Machine-learning estimates, not calculations

| Compound | Symmetry | System | Theory | Remark | Result |
|---|---|---|---|---|---|
| α-Al2O3 | - | Li-on-Al substitution and Sr at a site normally held by Al on neighbouring sites | surrogate HSE06 | shallow levels aren't counted | transition level above valence band (+2/+1) 0.56 eV |
| molybdenite (MoS2) | P63/mmc | substitutional Be on the Mo site and the P-on-S substitution on neighbouring sites | estimated HSE06 | shallow levels aren't counted | 0/-1 level, VBM-referenced 0.23 eV |